ML-r2SCAN+U gives BaFeReO6 (P312) a formation energy per atom of -2.11 eV/atom. ML-r²SCAN predicts that LiBiHgF6 (lithium bismuth mercury fluoride) (P-31c) has a formation energy per atom of -2.37 eV/atom. ML-r²SCAN predicts that V3Ti6Rb3C4N8 (Amm2) has a formation energy per atom of -1.11 eV/atom. ML-r²SCAN predicts that Ca4Au3Pb (P4/mmm) has a formation energy per atom of -0.77 eV/atom. ML-r²SCAN gives Sr8Sn15Ge3SbPd5Au8 (Cmmm) a formation energy per atom of -0.61 eV/atom. ML-r²SCAN predicts that HfWAs2 (hafnium tungsten arsenide) (Amm2) has a formation energy per atom of -0.56 eV/atom. ML-r2SCAN+U predicts that Mn3Cr3Sn2O16 (manganese chromium tin oxide) (Cm) has a formation energy per atom of -1.86 eV/atom. ML-r²SCAN gives germanium(II) fluoride (P212121) a formation energy per atom of -2.18 eV/atom. ML-r²SCAN predicts that Ta3In2Re intermetallic (I-42m) has a formation energy per atom of 0.02 eV/atom. ML-r2SCAN+rVV10 gives Tl3SnBi3I6Br9 (I4/mmm) a formation energy per atom of -0.72 eV/atom. ML-r2SCAN+rVV10 gives C5H4CoGaO3P (P21/c) a formation energy per atom of -0.55 eV/atom. ML-r2SCAN+rVV10 predicts that PaS4B (Amm2) has a formation energy per atom of -1.16 eV/atom. ML-r²SCAN predicts that Cu2VCr3 intermetallic (P63/mmc) has a formation energy per atom of 0.18 eV/atom. ML-r²SCAN gives Na8As2Se (R-3m) a formation energy per atom of -0.73 eV/atom. ML-r²SCAN gives AgCuAl intermetallic (P4/nmm) a formation energy per atom of -0.08 eV/atom. ML-r2SCAN+rVV10 gives C5K13PrO7 (P21) a formation energy per atom of -1.16 eV/atom.